{"formula": "Au3Al2Ge2", "sg": "C2/m", "xc": "ML-r2SCAN meta-GGA", "interband ε2 (3 eV)": 15.5}
{"formula": "Pd4Ga3Sn3", "sg": "P3m1, No. 156", "xc": "ML-r2SCAN meta-GGA", "interband ε2 (3 eV)": 11.2}